ML-r²SCAN+rVV10 gives a monoclinic NiCsO2(001) slab in C2/c, #15 (from the bulk band edges) an ionisation energy of 3.79 eV. ML-r²SCAN+rVV10 gives C18H18N8Pd in P-1 an effective hole mass of 8.7 m₀. ML-r²SCAN+rVV10 with HSE06 band edges gives hexagonal BN(0001) with a Ca3BiN(110) overlayer a valence band offset Ev(Ca3BiN) − Ev(BN) of 4.92 eV. ML-r²SCAN+rVV10 gives a tetragonal La4Sb2N(211) slab in I4/mmm, #139 an E_surf of 0.92 J/m2. ML-r²SCAN+rVV10 predicts that monoclinic ZrPrO2N in P2_1/c, #14 has an average LTC at room temperature excluding isotope scattering, from r2SCAN Boltzmann transport calculations of 4.8 W m-1 K-1. ML-r²SCANh gives triclinic Zn3MgAg2As2S8 in P1, #1 a high-frequency dielectric constant of 5.87. ML-r²SCAN predicts that tetragonal CuCr2 in I4/mcm, #140 has a heat of formation of 0.23 eV per atom. ML-r²SCAN+U gives SrCr2PaO8 in P3c1 a B0 of 95 GPa. ML-r²SCAN gives tetragonal RhPdAl2Ta8 in I422, #97 a plasma frequency of 2.73 eV. ML-r²SCAN gives triclinic Rh4Tl2Cs16O17 in P-1, #2 a shear modulus of 9.6 GPa. ML-r²SCAN+rVV10 predicts that rhombohedral In3ZnN4 in R3c, #161 has a shear modulus of 43.8 GPa. ML-r²SCAN predicts that MgGa2As2 in R-3m has an electron-phonon resistivity at 300 K of 64 μΩ·cm. ML-HSE06 with spin–orbit coupling predicts that In0.8125Ga0.1875As/InAs0.4375P0.5625 on InP(001) (remark: this method failed a lab check) has a valence band offset Ev(In0.8125Ga0.1875As) − Ev(InAs0.4375P0.5625) of 0.25 eV. ML-r²SCAN+U, with HSE06's ε∞ gives monoclinic FeSrOS in P2_1/m, #11 a static εr of 9.8. ML-r²SCAN gives Nb2Se/AlSb(001) an energy per unit interface area of 0.46 J/m2. ML-r²SCAN+rVV10 gives TlReAgI6 in P-1 a shear modulus of 6.7 GPa. ML-r²SCAN with HSE06 band edges predicts that CaSi2/InAlP2(110) (remark: this method failed a lab check) has a Schottky barrier height for electrons of 0.96 eV. ML-r²SCAN predicts that tetragonal Al4CoBaSi2 in P4/mmm, #123 has a heat of formation of -0.34 eV per atom. an ML model of the study of a defect (r²SCAN, against HSE06's band edges) gives the Bi interstitial (Bi_{i}) in monoclinic Al2O3 in C2/m, #12 (remark: further charges may be stable) a ΔHf of the defect at EF = E_VBM + Eg/2 in its most favorable growth limit of 7.70 eV. ML-r²SCAN gives a tetragonal Ru4TiSi5(113) slab in P4/mmm, #123 a workfunction of 4.60 eV. ML-r²SCAN+rVV10 gives trigonal CaOHF in P-3m1, #164 a B0 of 54 GPa. ML-r²SCAN+rVV10 gives orthorhombic GeAsSe in Pnna, #52 (remark: without LO-TO splitting) a highest Γ-point phonon frequency of 326 cm⁻¹. ML-HSE06 with spin–orbit coupling predicts that ZnS/ZnS0.5Se0.5 on InP(110) (remark: this method failed a lab check) has a valence band offset Ev(ZnS) − Ev(ZnS0.5Se0.5) of -0.20 eV. an ML model of a dielectric-dependent hybrid with spin–orbit coupling predicts that SrHfO3/KNbO3 on Ba0.5Ca0.5ZrO3(001) (remark: this method failed a lab check) has a conduction band offset Ec(KNbO3) − Ec(SrHfO3) of -2.98 eV. ML-HSE predicts that monoclinic TlCsSe in P2_1/m, #11 has an estimated Eg of 2.04 eV. ML-r²SCAN+rVV10 gives LiBr in Fm-3m a B0 of 30.3 GPa. ML-r²SCAN predicts that orthorhombic Sn4Ni4Sc3 in Immm, #71 has a shear modulus of 50 GPa. ML-r²SCAN predicts that the Au host with H solute at T = 450 K has a Gibbs energy of GB segregation of -0.15 eV. ML-HSE predicts that an orthorhombic SnAu2BaSe4(112) slab in I222, #23 (from the bulk band edges) has an ionisation energy of 5.38 eV. ML-HSE gives trigonal Zr4Ge2CN in P-3m1, #164 an estimated Eg of 0.00 eV. ML-r²SCAN gives triclinic Co8Fe7Mn3 in P-1, #2 an electron-phonon resistivity at 300 K of 8.5 μΩ·cm. ML-r²SCAN+rVV10 gives monoclinic Ge10H18P2Sn in C2/c, #15 an effective mass of electrons of 0.70 m₀.